compound; space group; case; functional; remark; formation energy with Fermi level in mid gap [eV]
CoAl3O6; R32; native Al interstitial (Al_i), defect formation energy minimized over growth conditions; ML-r²SCAN with HSE06 band edges; further charges may be stable; 5.3
CaZrNb2O8; P2; vacant Nb site (VNb), defect formation energy minimized over growth conditions; ML-r²SCAN with HSE06 band edges; further charges may be stable; 4.8